Cs₂Mg₃AlP₁₆ (cesium magnesium aluminum phosphide) (P2₁/c, #14); ML-DFT-r2SCAN; conduction-band effective mass 1.71 mₑ
Sr₂GaPN₄ (Pmn2₁, #31), antisite Ga on the N sublattice (GaN); ML-r2SCAN with HSE06 band edges (remark: further charges may be stable); (+/0) thermodynamic transition level above the valence band edge 1.40 eV
Fm3̄m Ir(110) on F4̄3m CdSe(110); ML-r2SCAN+rVV10 with HSE06 band edges (remark: this method failed a lab check); Schottky barrier to the conduction band -0.21 eV
LaRhP₂ (lanthanum rhodium phosphide) (R3̄m, #166); ML-DFT-r2SCAN; bulk modulus 123 GPa
R3̄m KBiS₂(101̄1)/C2/c Ta₂O₅(111) heterostructure; ML-r2SCAN+rVV10 with HSE06 band edges; band offset VBM(film) − VBM(substrate) 2.21 eV
SrHf(GaO₃)₂ (R3̄, #148), (112̄0)-oriented surface; an ML model of the study of adsorption in HSE06 (starting from r2SCAN's structures); ΔE_ads(OH) at the HSE06 level 1.12 eV
Al₂₄In₇GaSb₃₂ (aluminum indium gallium antimonide) (Imm2, #44), at 300 K; ML-DFT-r2SCAN; k_L (no isotope scattering) 17.2 W/(m·K)
junction between GaP₀.₉₃₇₅As₀.₀₆₂₅ and Ga₀.₃₁₂₅Al₀.₆₈₇₅As on AlAs₀.₃₇₅P₀.₆₂₅(001); ML-HSE06 with spin–orbit coupling (remark: this method failed a lab check); band offset VBM(first layer) − VBM(second layer) -0.08 eV
amorphous Si67B17Hf16 oxide; ML-r2SCAN+rVV10 (remark: a learned potential made the glass); Young's modulus (Y) 61 GPa
ErPt₃/β-Ga₂O₃(001) Schottky junction; ML-r2SCAN with HSE06 band edges (remark: this method failed a lab check; 4f levels left out); Schottky barrier to the conduction band 0.31 eV
Sr₃(AlO₃)₂ (R3̄c, #167), (101̄1)-oriented surface; ML-r2SCAN+rVV10; E_vac − E_VBM 4.21 eV
amorphous Zn41Sn25Ga20In14 oxide; ML-r2SCAN+rVV10 (remark: a learned potential made the glass); Young's modulus (Y) 110 GPa